Surrogate-model predictions

We ran ML-r2SCAN+rVV10 on Al-terminated Ta2AlC(0001) covered by Hf(0001) (remark: this method has passed no lab check, and failed one on pairs that react) and found that its work of separation is 3.78 J/m^2.
When Fd-3m LaNi2(110) on top of P63/mmc AgCoO2(0001) is calculated with ML-r2SCAN+rVV10 (remark: this method failed a lab check: work of separation), the work of separation is 3.84 J/m^2.